Surrogate-model predictions

{"compound": "hexagonal Ni3N(0001)/cubic AlSb(111)B", "method": "ML-predicted r²SCAN+rVV10", "remark": "this method failed a lab check: work of separation", "work of separation W_sep [J m⁻²]": 2.89}
{"compound": "tetragonal ZrS(001)/cubic PdCu3(100)", "method": "ML-predicted r²SCAN+rVV10", "work of separation W_sep [J m⁻²]": 1.78}
{"compound": "cubic Cu3Au(100)/tetragonal TaAs(001)", "method": "ML-predicted r²SCAN+rVV10", "work of separation W_sep [J m⁻²]": 3.84}
{"compound": "rock-salt TbN(100)/monoclinic MgMoO4(110)", "method": "ML-predicted r²SCAN+rVV10", "work of separation W_sep [J m⁻²]": 1.03}